A fitted model's guesses for materials that may not exist (not calculations)

With ML-r²SCAN+rVV10, we obtain for PSbSn3 (space group C2/c, no. 15) a cohesive energy per atom of 3.3 eV/atom.
With ML-r²SCAN, we obtain for Ag5Co9Cr3Cu3 (space group P4/mmm, no. 123) a saturation magnetisation μ_0M_s of 0.28 T.